Estimates, from a fitted model

# ML-estimated refractive index; ML-estimated band-gap energy [electronvolts]; ML-estimated elastic modulus [GPa]; ML-estimated atomic volume [Å^3]; ML-estimated enthalpy of formation [eV per atom]
GaPO3: 1.8, 5.2, 69, 12.98, -2.22
Mn3La2Cs3Br15: 1.8, 4.3, 16.8, 35.7, -1.84
NaSiNO: 1.7, 5.6, 156, 11.78, -1.97
Ni7Si3O12F2: 1.8, 4.5, 192, 10.12, -2.12
Zn0.7014Cd0.3006Te0.97Sb0.028 (F-43m): 2.8, 1.9, 52, 29.7, -0.54
cesium tungstate (Cs2WO4): 1.7, 5.4, 22.9, 23.1, -2.35
Nd1.4Sb0.6O3: 2.1, 3.1, 102, 16.19, -3.05
Zr0.85Sb0.15Br3.1: 2.1, 2.4, 18.2, 32.8, -1.54
GdSr3HSe5O17: 1.8, 4.8, 59, 14.75, -1.91
ZnK3Br5: 1.6, 5.5, 18.1, 32.9, -1.79
CoTl4ZrGe2F18: 1.6, 4.1, 37.1, 16.19, -2.65
Ca0.3888Ni0.0162Sr0.336Ba0.259F2: 1.4, 8.0, 84, 15.61, -4.15
ZrCl1.938I1.292: 1.6, 1.3, 24.1, 31.7, -1.65
C2O: 1.8, 3.2, 19.0, 13.21, -0.15
N2H8SBr6: 1.9, 2.8, 13.3, 16.94, -0.32
Yb2Na3SbSe5S2: 2.4, 1.4, 45.2, 25.0, -1.35